Values estimated by a neural network for real and hypothetical materials.

MgTcO<sub>4</sub>F (space group C2/c, no. 15); ML-HSE06 hybrid DFT; predicted band gap 4.74 eV
Ca<sub>3</sub>Ce<sub>2</sub>ZrP<sub>6</sub> (space group C2/m, no. 12); ML-HSE06 hybrid DFT; predicted band gap 0.82 eV
Na<sub>3</sub>Ca<sub>2</sub>NbN<sub>4</sub> (space group C2/c, no. 15); ML-HSE06 hybrid DFT; predicted band gap 2.81 eV
BiAlTeO<sub>6</sub> (space group P312, no. 149); ML-HSE06 hybrid DFT; predicted band gap 3.80 eV
Zr3TiSn4O12 (space group Pm); an ML model of an optimally tuned hybrid with spin-orbit coupling; predicted band gap 3.67 eV
CaAg<sub>2</sub>F<sub>11</sub> (space group I4/mcm, no. 140); ML-HSE06 hybrid DFT; predicted band gap 0.74 eV
YTiVInF<sub>12</sub> (space group P6<sub>3</sub>/mmc, no. 194); ML-HSE06 hybrid DFT; predicted band gap 1.86 eV
MgCl<sub>2</sub>·4H<sub>2</sub>O (space group P2<sub>1</sub>/c, no. 14); ML-HSE06 hybrid DFT; predicted band gap 6.81 eV
CuWF<sub>8</sub> (space group P-1, no. 2); ML-DD-RSH-CAM with spin-orbit coupling; predicted band gap 7.86 eV
BaCu<sub>2</sub>F<sub>8</sub> (space group I422, no. 97); ML-HSE06 hybrid DFT; predicted band gap 4.02 eV
Ra<sub>2</sub>Ba<sub>3</sub>Ta<sub>4</sub>O<sub>15</sub> (space group P-3m1, no. 164); ML-HSE06 hybrid DFT; predicted band gap 4.44 eV
LaAlBr<sub>6</sub> (space group Pnna, no. 52); ML-GW (G₀W₀@r2SCAN); predicted band gap 6.37 eV
VCr<sub>4</sub>Al (space group F-43m, no. 216); ML-HSE06 hybrid DFT; predicted band gap 0.00 eV
Sr<sub>3</sub>CrN<sub>3</sub> (space group P6<sub>3</sub>/m, no. 176); ML-HSE06 hybrid DFT; predicted band gap 0.00 eV
Y<sub>3</sub>ScO<sub>6</sub> (space group Cmc2<sub>1</sub>, no. 36); ML-HSE06 hybrid DFT; predicted band gap 5.42 eV
Zr3ZnSiSnO12 (space group P-6); ML-HSE06 hybrid DFT; predicted band gap 2.34 eV
RbGdF<sub>4</sub> (space group P-1, no. 2); ML-HSE06 hybrid DFT; predicted band gap 8.77 eV
NaAuO<sub>2</sub> (space group P2<sub>1</sub>/c, no. 14); ML-HSE06 hybrid DFT; predicted band gap 3.13 eV
NaBa<sub>2</sub>Cu<sub>3</sub>S<sub>5</sub> (space group C2/m, no. 12); ML-DD-r2SCANH with spin-orbit coupling; predicted band gap 1.22 eV
NaSbF<sub>6</sub> (space group Fm-3m, no. 225); ML-HSE06 hybrid DFT; predicted band gap 7.91 eV
K<sub>3</sub>H<sub>2</sub>I<sub>7</sub> (space group I4/mmm, no. 139); ML-HSE06 hybrid DFT; predicted band gap 2.17 eV
C<sub>14</sub>H<sub>18</sub>F<sub>2</sub>N<sub>6</sub>O<sub>6</sub> (space group P-1, no. 2); ML-HSE06 hybrid DFT; predicted band gap 4.47 eV
Ca<sub>2</sub>Rh<sub>3</sub>NiGe<sub>4</sub> (space group P-4m2, no. 115); ML-HSE06 hybrid DFT; predicted band gap 0.00 eV
Cu2HoB2 (space group Pnma, #62); ML-HSE06 hybrid DFT (remark: 4f levels left out); predicted band gap 0.00 eV
Be<sub>3</sub>Zn<sub>4</sub>S<sub>7</sub> (space group Ia-3, no. 206); ML-HSE06 hybrid DFT; predicted band gap 4.09 eV
Al<sub>4</sub>SiO<sub>8</sub> (space group R-3m, no. 166); ML-HSE06 hybrid DFT; predicted band gap 6.53 eV
VYO<sub>2</sub>(O<sub>2</sub>) (space group Cm, no. 8); ML-GW (G₀W₀@r2SCAN); predicted band gap 5.14 eV
Ta<sub>2</sub>NbTl<sub>15</sub>O<sub>12</sub> (space group Cmc2<sub>1</sub>, no. 36); ML-HSE06 hybrid DFT; predicted band gap 0.38 eV
LiTl<sub>3</sub>Se<sub>2</sub>O<sub>8</sub> (space group P6<sub>3</sub>mc, no. 186); ML-HSE06 hybrid DFT; predicted band gap 4.68 eV
Ca<sub>6</sub>Mg<sub>2</sub>ZnPo<sub>4</sub>TeSe<sub>4</sub> (space group P1, no. 1); ML-HSE06 hybrid DFT; predicted band gap 2.14 eV
ErW8O24 (space group I4/mmm); ML-HSE06 hybrid DFT (remark: 4f levels left out); predicted band gap 0.00 eV
Rb<sub>6</sub>NiCl<sub>8</sub> (space group Fm-3m, no. 225); ML-HSE06 hybrid DFT; predicted band gap 4.50 eV